Estimates, from a fitted model

For each compound: ML-estimated refractive index n; ML-estimated Debye temperature θ_D [kelvins]
Li2Mg(SiO3)2: 1.60 710
Fe3GeS4: 3.62 340
Na2O5Zr2: 1.85 500
Li5Al3F14 (lithium aluminum fluoride): 1.37 560
Na6MgSe4O16: 1.56 370
KMnSiF4: 1.48 350
CsP3ICl11: 1.82 140
Ca0.38Cd0.279Sr0.031Ba0.31F2: 1.49 330
Cs2CdS8 (cesium cadmium sulfide): 2.08 170
CsLuO2 (cesium lutetium oxide) [R-3m, No. 166]: 1.96 290
Tl2GeCl6: 1.89 150
CaMnGeO4: 1.80 470
Cs2LiTiF6 (cesium lithium titanium fluoride): 1.48 260
ZnTl2Mo2H12O14: 1.77 240
EuClI: 1.99 170
NaSbPHO5 [P-1, No. 2]: 1.71 320